RaCa11O20 in P-1 | ML-hybrid DFT (HSE06) | predicted band gap: 4.94 eV